Surrogate-model predictions

| Compound | Functional | Remark | Result |
|---|---|---|---|
| trigonal Si3N4(10-10)/GdGaO3(001) interface | ML-r²SCAN+rVV10 | - | ideal work of separation (W_sep) 4.12 J m⁻² |
| TiAlN2(110) [rock salt (100)]/Cu2ZnSiTe4(001) interface | ML-r²SCAN+rVV10 | this method failed a lab check: work of separation | ideal work of separation (W_sep) 1.04 J m⁻² |
| KLaS2(10-14)/MgF2(100) interface | ML-r²SCAN+rVV10 | - | ideal work of separation (W_sep) 0.38 J m⁻² |
| Ti(0001) on NbN(001) (rock salt structure) | ML-r²SCAN+rVV10 | this method has passed no lab check, and failed one on pairs that react | separation work 3.61 J m⁻² |